Formula	Space group	Theory	Elastic constant (C33) [GPa]
Ti2CdFe2CuO8	P2_1, no. 4	ML-r2SCAN+U	220
Ti5VN3	C2/m, no. 12	ML-r2SCAN meta-GGA	391
Y7Al36Ni7Au5	P6mm, no. 183	ML-r2SCAN meta-GGA	197
Ta2BeCu2Ni6	P3m1, no. 156	ML-r2SCAN meta-GGA	372
Mn5RuAs2	P-4m2, no. 115	ML-r2SCAN meta-GGA	178
Mn2Pd5Be	I4/mmm	ML-r2SCAN meta-GGA	200
Hf4CoNiNb2	Pm, no. 6	ML-r2SCAN meta-GGA	204
AgHgSeF	Cmme	ML-r2SCAN meta-GGA	56